ML estimates for materials that may not exist

When Sr₃Ga₁₄Cu₃Au₂ (space group Imm2) is calculated with ML-r2SCAN, from the Fermi surface, the mean plasma frequency is 4.52 eV.